Estimates for ideal, clean interfaces

film of W5Si3(100) on KO(110)
functional: ML-r²SCAN+rVV10
remark: this method failed a lab check: work of separation
work of separation: 2.6 J m-2